# Predictions of a model fitted to DFT for possibly hypothetical materials (not calculations)

[ML-r2SCAN+rVV10] CsBO2 (P-1): shear modulus = 9.6 GPa
[ML-r2SCAN meta-GGA] V2TaB2 (P4/mbm): shear modulus = 206 GPa
[ML-r2SCAN+rVV10] Hf2NTe2 (R-3m): shear modulus = 31.3 GPa
[ML-r2SCAN meta-GGA] TaU2LaRa2O11 (P4/nmm): shear modulus = 66 GPa
[ML-r2SCAN meta-GGA] FeMn4Ta5 (P4/mmm): shear modulus = 119 GPa
[ML-r2SCAN+rVV10] CsRbBH4Cl (Cc): shear modulus = 7.3 GPa
[ML-r2SCAN meta-GGA] PdGeS3 (Cmc2_1): shear modulus = 13.3 GPa
[ML-r2SCAN+rVV10] Ba4Sr6Ir5C5 (Ama2): shear modulus = 18.4 GPa
[ML-r2SCAN meta-GGA] PdEu2GeN (P4/mmm): shear modulus = 43.1 GPa
[ML-DFT-LDA] BaPtIn (Cm): shear modulus = 21.5 GPa
[ML-r2SCAN meta-GGA] BeSc3Si5Ge4BO25 (P4mm): shear modulus = 112 GPa
[ML-r2SCAN meta-GGA] Ga3ZnY4 (Imm2): shear modulus = 43.6 GPa